Estimates for ideal, clean interfaces

estimated r2SCAN+rVV10 predicts that P63/mmc Er(0001) on Pm-3m VTc(100) has an interface separation energy of 4.1 J/m2.
estimated r2SCAN+rVV10 predicts that 4H SiC(10-10) on top of YVO<sub>4</sub>(110) [I4<sub>1</sub>/amd] has an interface separation energy of 2.2 J/m2.
estimated r2SCAN+rVV10 predicts that Bi<sub>4</sub>O<sub>7</sub>(010) [P-1] on top of NaYS<sub>2</sub>(0001) [R-3m] has an interface separation energy of 1.5 J/m2.
estimated r2SCAN+rVV10 predicts that InGaAs<sub>2</sub>(001) [P-4m2] [zincblende (100)] on top of V<sub>2</sub>Se<sub>9</sub>(110) [C2/c] has an interface separation energy of 0.7 J/m2.
estimated r2SCAN+rVV10 predicts that Ti<sub>3</sub>AlN(100) [Pm-3m] on top of SrF<sub>2</sub>(111) [Fm-3m] (remark: this method failed a lab check: work of separation) has an interface separation energy of 0.6 J/m2.
estimated r2SCAN+rVV10 predicts that Sn(110) [I4<sub>1</sub>/amd] on top of Al(111) [Fm-3m] has an interface separation energy of 1.3 J/m2.
estimated r2SCAN+rVV10 gives LaPd<sub>3</sub>(110) [Pm-3m] on top of SrP(10-10) [P-62m] (remark: this method failed a lab check: work of separation) an interface separation energy of 2.2 J/m2.
estimated r2SCAN+rVV10 predicts that YCuS<sub>2</sub>(101) [Pnma] on top of Sm<sub>2</sub>O<sub>2</sub>Se(01-11) [P-3m1] has an interface separation energy of 0.9 J/m2.
estimated r2SCAN+rVV10 gives Imm2 Cu2GeTe3(101) on R-3m PdCoO2(0001) an interface separation energy of 2.8 J/m2.
estimated r2SCAN+rVV10 gives PtSn<sub>2</sub>(110) [Fm-3m] on top of BaF<sub>2</sub>(110) [Fm-3m] (remark: this method failed a lab check: work of separation) an interface separation energy of 0.6 J/m2.
estimated r2SCAN+rVV10 predicts that YSi<sub>2</sub>(11-20) [P6/mmm] on top of ScPt<sub>3</sub>(110) [Pm-3m] has an interface separation energy of 3.8 J/m2.
estimated r2SCAN+rVV10 gives CaO(100) [Fm-3m] on top of Pr<sub>2</sub>O<sub>2</sub>Se(0001) [P-3m1] an interface separation energy of 0.9 J/m2.
estimated r2SCAN+rVV10 predicts that ZrB<sub>2</sub>(10-11) [P6/mmm] on top of NbN(100) [Fm-3m] has an interface separation energy of 2.7 J/m2.
estimated r2SCAN+rVV10 gives Cu<sub>2</sub>CdSiTe<sub>4</sub>(001) [I-42m] on top of GaSb(100) [F-43m] an interface separation energy of 1.2 J/m2.
estimated r2SCAN+rVV10 predicts that Al<sub>3</sub>Sc(111)/C(110) (diamond type) (remark: this method failed its lab check) has a work of interfacial separation per unit area of 4 J/m2.
estimated r2SCAN+rVV10 predicts that Ti<sub>2</sub>AlN(0001) [P6<sub>3</sub>/mmc] on top of Ho(10-11) [P6<sub>3</sub>/mmc] has an interface separation energy of 3.1 J/m2.
estimated r2SCAN+rVV10 gives Pm-3m RbCaF3(110) on I4/mmm Cs2HgO2(001) an interface separation energy of 0.2 J/m2.
estimated r2SCAN+rVV10 predicts that Al(100) [Fm-3m] on top of Hf<sub>3</sub>Si<sub>2</sub>(110) [P4/mbm] has an interface separation energy of 3.5 J/m2.
estimated r2SCAN+rVV10 gives Co(100) [Fm-3m] on top of PbSe(100) [Fm-3m] (remark: this method failed a lab check: work of separation) an interface separation energy of 1.7 J/m2.
estimated r2SCAN+rVV10 gives Ti<sub>5</sub>Al<sub>2</sub>C<sub>3</sub>(0001) [R-3m] on top of ZrB<sub>2</sub>(10-11) [P6/mmm] an interface separation energy of 3.9 J/m2.
estimated r2SCAN+rVV10 gives V<sub>3</sub>Ge(111) [Pm-3n] on top of Mg(0001) [P6<sub>3</sub>/mmc] an interface separation energy of 2.3 J/m2.
estimated r2SCAN+rVV10 predicts that Mn<sub>2</sub>Au(001) [I4/mmm] on top of Nb<sub>2</sub>AlC(10-10) [P6<sub>3</sub>/mmc] has an interface separation energy of 2.8 J/m2.
estimated r2SCAN+rVV10 predicts that Mg(10-11) [P6<sub>3</sub>/mmc] on top of MgB<sub>2</sub>(0001) [P6/mmm] has an interface separation energy of 3.6 J/m2.
estimated r2SCAN+rVV10 gives I-42d AgInTe2(110) on R-3m Sr2NBr(10-11) an interface separation energy of 0.8 J/m2.
estimated r2SCAN+rVV10 predicts that YB<sub>2</sub>(11-20) [P6/mmm] on top of KYS<sub>2</sub>(10-14) [R-3m] (remark: this method failed a lab check: work of separation) has an interface separation energy of 1.2 J/m2.
estimated r2SCAN+rVV10 predicts that P-6m2 MoP(10-11) on P-4m2 Si3Ge(210) [diamond structure (310)] (remark: this method failed a lab check: work of separation) has an interface separation energy of 2.6 J/m2.
estimated r2SCAN+rVV10 gives AcH<sub>2</sub>(111) [Fm-3m] on top of Mo<sub>3</sub>Ga(111) [Pm-3n] an interface separation energy of 2.7 J/m2.
estimated r2SCAN+rVV10 gives La(001) on Hf-ended HfB2(0001) (aluminium diboride structure) (remark: this method has passed no lab check, and failed one on pairs that react) a work of interfacial separation per unit area of 2.6 J/m2.
estimated r2SCAN+rVV10 predicts that TaAs(103) [I4<sub>1</sub>md] on top of Ir(110) [Fm-3m] has an interface separation energy of 3.9 J/m2.
estimated r2SCAN+rVV10 gives Co(110) [Fm-3m] on top of Mo<sub>3</sub>B<sub>2</sub>(110) [P4/mbm] an interface separation energy of 5.5 J/m2.
estimated r2SCAN+rVV10 predicts that Y(0001)/TiAl-ended antiperovskite-structured Ti<sub>3</sub>AlN(111) (remark: this method has passed no lab check, and failed one on pairs that react) has a work of interfacial separation per unit area of 2.9 J/m2.
estimated r2SCAN+rVV10 gives Zr<sub>2</sub>InN(10-10) [P6<sub>3</sub>/mmc] on top of TiO<sub>2</sub>(110) [P4<sub>2</sub>/mnm] (remark: this method failed a lab check: work of separation) an interface separation energy of 1.7 J/m2.